| Crystal | Functional | Remark | Density [g/cc] |
|---|---|---|---|
| amorphous Hf60Ga27S13 oxide | ML-r2SCAN+rVV10 | a learned potential made the glass | 7.39 |
| amorphous TiAsS (atomic ratio Ti:As:S = 4:32:64) | ML-r2SCAN+rVV10 | a learned potential made the glass | 2.96 |
| amorphous ScTiNi (atomic ratio Sc:Ti:Ni = 56:25:19) | ML-r2SCAN | a learned potential made the glass | 4.12 |
| amorphous Al56Mg37Ti7 oxide | ML-r2SCAN+rVV10 | a learned potential made the glass | 3.09 |